Machine-learning estimates, not calculations

estimated HSE06 run on β-Si3N4, Ca_Si substitution next to Ti at a Si site (remark: shallow levels aren't counted) finished: -2/-3 charge-state transition energy above the VBM = 4.91 eV